# A fitted model's guesses for possibly hypothetical materials

Calculations on a-Te<sub>18.3</sub>Si<sub>8.5</sub>Ge<sub>3.7</sub>In<sub>3.4</sub>O<sub>66.1</sub> with ML-r2SCAN+rVV10 (remark: a learned potential made the glass) yield a density of 4.78 g/cm^3.

With ML-DFT-r2SCAN, we obtain for the v<sub>Pt</sub><sup>×</sup> defect in CaLa<sub>2</sub>Pt [Cmcm, No. 63] (in the platinum-rich limit) a defect formation energy of 3.17 eV.